Estimates for ideal, clean interfaces

Bi(0001)/TiAl-terminated Ti₃AlN(111) (antiperovskite type) interface / ML-estimated r2SCAN+rVV10 (remark: this method has passed no lab check, and failed one on pairs that react) / work of separation 1.38 J/m²
I41/amd Zr9S2(001) on F-43m BAs(110) / ML-estimated r2SCAN+rVV10 (remark: this method failed a lab check: work of separation) / work of separation 3.69 J/m²
P-4m2 Ga2AsP(100) [zincblende (110)] on Pm-3m SrMnO3(110) / ML-estimated r2SCAN+rVV10 / work of separation 1.46 J/m²
cubic SrHg(110)/rock-salt NdN(100) / ML-estimated r2SCAN+rVV10 (remark: this method failed a lab check: work of separation) / work of separation 0.93 J/m²
scheelite-type ZrGeO₄(001)/orthorhombic BeSiN₂(010) / ML-estimated r2SCAN+rVV10 / work of separation 3.07 J/m²
orthorhombic Cr₃C₂(001)/tetragonal CuAlS₂(101) / ML-estimated r2SCAN+rVV10 (remark: this method failed a lab check: work of separation) / work of separation 2.09 J/m²
body-centered tetragonal In(110)/hexagonal Pd₂Si(0001) / ML-estimated r2SCAN+rVV10 / work of separation 2.2 J/m²
Cmcm BaPd(111) on R-3m Sr2NBr(10-11) / ML-estimated r2SCAN+rVV10 (remark: this method failed a lab check: work of separation) / work of separation 0.51 J/m²
Pnma LaGaO3(001) on Pmmm KAuO2(001) / ML-estimated r2SCAN+rVV10 / work of separation 0.33 J/m²
P63/mmc Tc(10-11) on Pnma P2O5(100) / ML-estimated r2SCAN+rVV10 (remark: this method failed a lab check: work of separation) / work of separation 0.67 J/m²
fcc Cu(100)/cubic YPt₃(110) / ML-estimated r2SCAN+rVV10 / work of separation 3.71 J/m²
Fm-3m Ir(111) on P63/mmc Na3Sb(0001) / ML-estimated r2SCAN+rVV10 (remark: this method failed a lab check: work of separation) / work of separation 1.45 J/m²
P63/mmc Ti2GaN(0001) on C2/m CuAl(11-2) / ML-estimated r2SCAN+rVV10 / work of separation 4.06 J/m²
tetragonal MoO₂(101)/orthorhombic Nb₂C(100) / ML-estimated r2SCAN+rVV10 / work of separation 3.75 J/m²
CuPd(110) on NiSi(111) (MnP structure) / ML-estimated r2SCAN+rVV10 (remark: this method has passed no lab check, and failed one on pairs that react) / work of separation 3.54 J/m²
monoclinic TaSe₃(001)/SiO₂(100) (P4₁2₁2) / ML-estimated r2SCAN+rVV10 (remark: this method failed a lab check: work of separation) / work of separation 1.15 J/m²
hexagonal InGaO₃(112̄0)/tetragonal Pb₂ZrTiO₆(110) [perovskite (100)] / ML-estimated r2SCAN+rVV10 / work of separation 2.03 J/m²
P4/mmm MnPt(001) on F-43m BeTe(100) / ML-estimated r2SCAN+rVV10 (remark: this method failed a lab check: work of separation) / work of separation 1.92 J/m²
tetragonal CoPt(101)/rhombohedral RbNdS₂(0001) / ML-estimated r2SCAN+rVV10 (remark: this method failed a lab check: work of separation) / work of separation 0.41 J/m²
hexagonal MnAs(101̄0)/monoclinic Ti₈Se₃(001) / ML-estimated r2SCAN+rVV10 / work of separation 2.34 J/m²
Cmcm ZrSi2(001) on P6/mmm NbB2(10-11) / ML-estimated r2SCAN+rVV10 / work of separation 2.59 J/m²
Pm-3m NdB6(111) on P63/mmc Re(0001) / ML-estimated r2SCAN+rVV10 / work of separation 3.27 J/m²
hexagonal TaB₂(0001)/hexagonal ZrNi₃(0001) / ML-estimated r2SCAN+rVV10 / work of separation 4.97 J/m²
hexagonal AlB₂(0001)/cubic Ir(111) / ML-estimated r2SCAN+rVV10 / work of separation 5.38 J/m²
orthorhombic Nb₃B₄(001)/monoclinic Sc₂Si₂O₇(010) / ML-estimated r2SCAN+rVV10 (remark: this method failed a lab check: work of separation) / work of separation 1.82 J/m²
monoclinic As₂Se₃(010)/hexagonal Na₃P(0001) / ML-estimated r2SCAN+rVV10 / work of separation 0.51 J/m²
I4/mcm Ni2B(101) on P6/mmm YSi2(10-11) / ML-estimated r2SCAN+rVV10 / work of separation 3.29 J/m²
rock-salt HgPo(100)/L12 Ni₃Si(100) / ML-estimated r2SCAN+rVV10 / work of separation 2.74 J/m²
Pm-3n Mo3Si(100) on Fm-3m Al(111) / ML-estimated r2SCAN+rVV10 / work of separation 3.94 J/m²
F-43m BeTe(110) on Cc Cu2SnS3(010) / ML-estimated r2SCAN+rVV10 / work of separation 1.38 J/m²
Ti(0001)/TaSi₂(0001) (C40 type) interface / ML-estimated r2SCAN+rVV10 (remark: this method has passed no lab check, and failed one on pairs that react) / work of separation 4.7 J/m²
rutile RuO₂(100)/tetragonal Hf₂Si(001) / ML-estimated r2SCAN+rVV10 / work of separation 5.46 J/m²